Surrogate-model predictions for real and hypothetical materials (not simulated directly).

A H interstitial defect in InCd₂AgSe₄ (space group No. 121) (under the most favorable growth conditions for the defect) was studied in ML-r2SCAN+rVV10 with HSE06 band edges (remark: further charges may be stable), where its formation energy with the Fermi level at midgap equals 1.2 eV. An I interstitial defect in Hf₇SiO₁₆ (space group No. 1) was studied in an ML model of the study of a defect (r2SCAN, against HSE06's band edges) (remark: further charges may be stable), where its formation energy of the defect with the Fermi level at mid-gap, under growth conditions that favour it equals 6.6 eV. Substitutional Zr on the Ti site in TiSnO₄ (space group No. 65) was studied in an ML model of the study of a defect (r2SCAN, against HSE06's band edges, with one trapped carrier's self-interaction removed) (remark: further charges may be stable), where its formation energy of the defect with the Fermi level at mid-gap, under growth conditions that favour it equals 0.4 eV. Within ML-r2SCAN with HSE06 band edges, Ho vacancy in Mg2HoNbO6 (space group P21/c) (in the growth that favours it most) (remark: further charges may be stable) is found to have a formation energy with the Fermi level at midgap of 1.7 eV. Within an ML model of the study of a defect (r2SCAN, against HSE06's band edges), interstitial H in B7AsP6 (space group R3) (remark: further charges may be stable) is found to have a formation energy of the defect with the Fermi level at mid-gap, under growth conditions that favour it of 3.2 eV. Interstitial O in Hf2N2S (space group Immm) (in the growth that favours it most) was studied in ML-r2SCAN with HSE06 band edges (remark: further charges may be stable), where its formation energy with the Fermi level at midgap equals 2.0 eV. Within ML-r2SCAN with HSE06 band edges, substitutional Ge on the Si site in BaSi₂O₂N₂ (space group No. 60) (under the most favorable growth conditions for the defect) (remark: further charges may be stable) is found to have a formation energy with the Fermi level at midgap of 0.8 eV. A native N interstitial in InAlSc₄Ba₃N₈ (space group No. 9) was studied in an ML model of the study of a defect (r2SCAN, against HSE06's band edges) (remark: further charges may be stable), where its formation energy of the defect with the Fermi level at mid-gap, under growth conditions that favour it equals 2.1 eV. A N interstitial defect in InAg₄₇S₂₄ (space group No. 10) was studied in an ML model of the study of a defect (r2SCAN, against HSE06's band edges) (remark: further charges may be stable), where its formation energy of the defect with the Fermi level at mid-gap, under growth conditions that favour it equals 3.8 eV. Within an ML model of the study of a defect (r2SCAN+rVV10, against HSE06's band edges), a B interstitial defect in MoSeS (space group No. 186) (remark: further charges may be stable) is found to have a formation energy of the defect with the Fermi level at mid-gap, under growth conditions that favour it of 3.4 eV. Mg on Ga's site in GaAl2P3 (space group Cc) was studied in an ML model of the study of a defect (r2SCAN, against HSE06's band edges) (remark: further charges may be stable), where its formation energy of the defect with the Fermi level at mid-gap, under growth conditions that favour it equals 0.6 eV. Substitutional K on the Ba site in Al₂BaSb₂O₇ (space group No. 155) (under the most favorable growth conditions for the defect) was studied in ML-r2SCAN with HSE06 band edges (remark: further charges may be stable), where its formation energy with the Fermi level at midgap equals 1.4 eV. Within ML-r2SCAN with HSE06 band edges, substitutional F on the O site in InLaO₃ (space group No. 15) (under the most favorable growth conditions for the defect) (remark: further charges may be stable) is found to have a formation energy with the Fermi level at midgap of -0.2 eV. A missing Au atom in AuLaS₂ (space group No. 11) (under the most favorable growth conditions for the defect) was studied in ML-r2SCAN+rVV10 with HSE06 band edges (remark: further charges may be stable), where its formation energy with the Fermi level at midgap equals 0.3 eV. Within ML-r2SCAN+rVV10 with HSE06 band edges, substitutional F on the Te site in CdCu₂GeTe₂Se₂ (space group No. 5) (under the most favorable growth conditions for the defect) (remark: further charges may be stable) is found to have a formation energy with the Fermi level at midgap of 1.5 eV. Within ML-r2SCAN with HSE06 band edges, Ni on Ta's site in ZnTa2O6 (space group Pbcn) (in the growth that favours it most) (remark: further charges may be stable) is found to have a formation energy with the Fermi level at midgap of 1.2 eV. A Se interstitial defect in In₂Te₅ (space group No. 9) was studied in an ML model of the study of a defect (r2SCAN+rVV10, against HSE06's band edges) (remark: further charges may be stable), where its formation energy of the defect with the Fermi level at mid-gap, under growth conditions that favour it equals 1.3 eV. A native Hf interstitial in HfO₂ (space group No. 61) (under the most favorable growth conditions for the defect) was studied in ML-r2SCAN with HSE06 band edges (remark: further charges may be stable), where its formation energy with the Fermi level at midgap equals 2.5 eV. Antisite S on the Ag sublattice in Ag₂PoS₃ (space group No. 9) (under the most favorable growth conditions for the defect) was studied in ML-r2SCAN+rVV10 with HSE06 band edges (remark: further charges may be stable), where its formation energy with the Fermi level at midgap equals 1.0 eV. A Be interstitial defect in ZnCa₃O₄ (space group No. 221) (under the most favorable growth conditions for the defect) was studied in ML-r2SCAN with HSE06 band edges (remark: further charges may be stable), where its formation energy with the Fermi level at midgap equals 1.1 eV. Within ML-r2SCAN+rVV10 with HSE06 band edges, substitutional Si on the Al site in Al₂Ag₂Te₃Se (space group No. 5) (under the most favorable growth conditions for the defect) (remark: further charges may be stable) is found to have a formation energy with the Fermi level at midgap of 0.9 eV. Within an ML model of the study of a defect (r2SCAN, against HSE06's band edges), a H interstitial defect in ZnSe (space group No. 216) (remark: further charges may be stable) is found to have a formation energy of the defect with the Fermi level at mid-gap, under growth conditions that favour it of 2.1 eV. Within ML-r2SCAN with HSE06 band edges, a missing Sr atom in ZnSr₂S₃ (space group No. 62) (under the most favorable growth conditions for the defect) (remark: further charges may be stable) is found to have a formation energy with the Fermi level at midgap of 0.5 eV. Antisite Sr on the In sublattice in InSr₃N₃ (space group No. 176) (under the most favorable growth conditions for the defect) was studied in ML-r2SCAN with HSE06 band edges (remark: further charges may be stable), where its formation energy with the Fermi level at midgap equals 2.7 eV.